Estimated by a model fitted to DFT

ordered Hf$_{0.5}$Zr$_{0.5}$O$_{2}$ [Pc], beryllium substituting for hafnium paired with an interstitial hydrogen atom, compositionally ordered alloy
functional: ML-estimated HSE06
remark: shallow levels aren't counted
ε(-/3-) − E$_{v}$: 4.61 eV